Calculated results with some random noise added

Q: What does approximate HSE06 give for substitutional Mg on the Si site in the first coordination shell of Mg on the Si sublattice in beta-Si3N4 (space group P63/m) (remark: the host may rearrange around Mg_Si–Mg_Si(-1))?
A: The reaction energy gain for Mg_Si(-1) + Mg_Si(0) → Mg_Si–Mg_Si(-1) is 1.02 eV.

Task: estimate the approximate HSE06 result for P on the Si sublattice as a nearest neighbour of a vacant Si site in 3C-SiC (space group F-43m) (remark: P_Si–v_Si can rearrange into a lower defect; v_Si can rearrange into a lower defect).
Answer: neutral binding energy 1.3 eV

Q: What does approximate HSE06 give for C at a site normally held by O adjacent to Ga occupying one Hf site in Hf0.5Zr0.5O2 in hafnia's polar orthorhombic form, with Hf and Zr in alternate (001) planes?
A: The ε(+1/-3) above the valence band maximum is 3.79 eV.

Task: estimate the approximate HSE06 result for Cl in place of one O atom next to an extra, interstitial O atom in monoclinic ZrO2 (remark: Cl_O–O_i(+3) has rearranged away from the named sites).
Answer: +3/+1 transition level relative to the CBM (downward) 3.59 eV